Calculated results with some random noise added

{"formula": "zinc-blende boron nitride", "case": "interstitial Pd diffusion, doubly positive, unpaired electrons: 2", "xc": "approximate HSE06", "remark": "If the spin changes on the way, to 0 unpaired electrons, the barrier in r2SCAN could be as low as 2.29 eV; In HSE06 the form with 0 unpaired electrons is 0.10 eV lower, and its own barrier is 2.36 eV", "migration barrier for 3D diffusion [eV]": 2.19}
{"formula": "wurtzite aluminum nitride", "case": "interstitial In diffusion, triply positive", "xc": "approximate r2SCAN", "remark": "r2SCAN's barrier changed by +0.38 eV from the smaller supercell to the larger, so it may not be converged in the cell's size; In r2SCAN a form with the displaced host atom further from the guest, or the host further rearranged, lies up to 0.3 eV below the lowest compact form", "migration barrier within the (0 0 1) plane [eV]": 1.62}
{"formula": "hexagonal lanthanum oxide", "case": "interstitial Mn diffusion, triply positive, unpaired electrons: 4", "xc": "approximate r2SCAN", "remark": "The lowest form's or the saddle's largest moves, in the smaller cell and then in HSE06, add up to over 0.8 Å, so HSE06's value is less sure", "migration barrier within the (0 0 1) plane [eV]": 0.37}
{"formula": "wurtzite beryllium oxide", "case": "interstitial Cr diffusion, net charge 0, unpaired electrons: 4", "xc": "approximate r2SCAN", "migration barrier for 3D diffusion [eV]": 1.42}
{"formula": "TiO2", "sg": "I41/amd", "case": "Pd migration by the interstitial mechanism, anatase, charge +2", "xc": "approximate r2SCAN", "migration barrier for 3D diffusion [eV]": 1.66}
{"formula": "corundum alumina", "case": "v_Al-mediated Y_Al diffusion, triply negative", "xc": "approximate HSE06", "migration barrier for 3D diffusion [eV]": 2.35}
{"formula": "CdTe", "sg": "F-43m", "case": "He migration by the interstitial mechanism, zinc-blende, charge 0", "xc": "approximate r2SCAN", "migration barrier for 3D diffusion [eV]": 0.12}
{"formula": "In2O3", "sg": "Ia-3", "case": "Ge migration by the interstitial mechanism, bixbyite, charge +2", "xc": "approximate r2SCAN", "migration barrier for 3D diffusion [eV]": 1.16}
{"formula": "zinc-blende indium phosphide", "case": "v_In-mediated Y_In diffusion, triply negative", "xc": "approximate r2SCAN", "migration barrier for 3D diffusion [eV]": 2.22}
{"formula": "monoclinic hafnium oxide", "case": "interstitial K diffusion, singly positive", "xc": "approximate HSE06", "migration barrier along [0 1 0] [eV]": 2.43}
{"formula": "diamond-cubic carbon", "case": "interstitial S diffusion, net charge 0", "xc": "approximate r2SCAN", "migration barrier for 3D diffusion [eV]": 3.88}
{"formula": "zinc-blende ZnSe", "case": "interstitial Si diffusion, net charge 0", "xc": "approximate HSE06", "migration barrier for 3D diffusion [eV]": 0.94}